Estimated by a model fitted to DFT

Crystal & Space group & Case & Functional & Remark & Result \\
\hline
alpha-SnO & P4/nmm & potassium at the tin position complexed with germanium at the tin position & ML-HSE06 hybrid DFT & - & binding energy E_b (E_F at midgap, > 0 is attractive) 0.15 eV \\
HfO2 & Pca21 & Si on Hf's site next to interstitial F & ML-predicted HSE06 hybrid DFT & - & binding energy E_b (E_F at the CBM, > 0 is attractive) 0.35 eV \\
hexagonal gallium nitride GaN & P6_3mc & W_i diffusion, wurtzite, neutral & ML-estimated r2SCAN meta-GGA & - & migration barrier 1.56 eV \\
baddeleyite (ZrO2) & - & interstitial chlorine complexed with gallium at the oxygen position & surrogate HSE06 hybrid DFT & shallow levels aren't counted & (+4/+5) charge transition level above the VBM 1.82 eV \\
tetragonal HfSiO4 & I4_1/amd & Ta_i diffusion, zircon-type, neutral & ML-estimated HSE06 hybrid DFT & - & migration barrier 0.78 eV \\
cubic magnesium oxide MgO & Fm-3m & lithium at the magnesium position complexed with germanium at the magnesium position & surrogate HSE06 hybrid DFT & shallow levels aren't counted & (-2/-1) charge transition level above the VBM 6.5 eV \\
zinc-blende ZnSe & F-43m & K on Zn's site next to interstitial O & surrogate HSE06 hybrid DFT & - & binding energy E_b (K_Zn^{-1} + O_i^{0} ⇌ (K_Zn–O_i)^{-1}, > 0 is attractive) 0.3 eV \\
4H-SiC & P63mc & N on Si's site next to Sc on Si's site & ML-predicted HSE06 hybrid DFT & - & binding energy E_b (N_Si^{+1} + Sc_Si^{0} ⇌ (N_Si–Sc_Si)^{+1}, > 0 is attractive) 0.88 eV \\